Approximate values from a learned model for materials that may not exist

Calculations on Sc$_{3}$IrO$_{6}$ (space group R$\bar{3}$) with ML-r2SCAN yield a r2SCAN gap without the coupling of 2.43 eV.
With ML-r2SCAN, we obtain for NbIr$_{3}$Zn$_{2}$ (space group Cmmm) a permittivity at 633 nm (ε2) of 22.3.
With ML-r2SCAN, we obtain for Sc2ZrPd6 (space group C2/m) a least unscreened plasma energy over polarisations of 3.32 eV.
Calculations on Li$_{2}$AgRh (space group R$\bar{3}$m) with ML-r2SCAN yield a reflectance (dip in reflectance) of 57.4 %.
Calculations on KLu$_{5}$S$_{6}$ (space group C2/m) with ML-r2SCAN+rVV10 yield an elastic constant (C66) of 47.7 GPa.
Calculations on cubic boron phosphide (110) contacted by cubic calcium (110) with ML-r2SCAN+rVV10 with HSE06 band edges (remark: this method failed a lab check) yield a hole barrier of 0.80 eV.
Calculations on Y$_{4}$HfN$_{5}$ (space group I4) with ML-r2SCAN yield an interband ε2 (0.75 eV) of 2.49.
Calculations on TlPaTeO$_{6}$ (space group Imma) with ML-r2SCAN shifted to the HSE06 gap yield a refractive index at long wavelengths of 2.00.